Properties predicted by machine learning for known or invented materials:

At the ML-r2SCAN, with HSE06's ε∞ level, CaFeSbO5 (space group Pbam) shows a low-frequency dielectric constant of 13.4.